Surrogate-model predictions

Within ML-predicted HSE06 hybrid DFT, a Hᵢ-As_O pair in monoclinic Ga₂O₃ is found to have a binding energy (isolated defects minus complex) for neutral defects of 2.39 eV. Se on O's site next to interstitial Mn in ceria (CeO2) (space group Fm-3m) was studied in ML-estimated HSE06 hybrid DFT (remark: shallow levels aren't counted), where its transition level ε(8+/7+) measured down from the CBM equals 3.2 eV. Within estimated HSE06 hybrid DFT, a W_Hf-Si_Hf pair in ferroelectric orthorhombic HfO₂ (remark: shallow levels aren't counted) is found to have a transition level ε(4−/5−) measured from the VBM of 5.44 eV. A Gaᵢ-Coᵢ pair in α-GaN was studied in estimated HSE06 hybrid DFT, where its binding energy (isolated defects minus complex) for neutral defects equals 0.67 eV.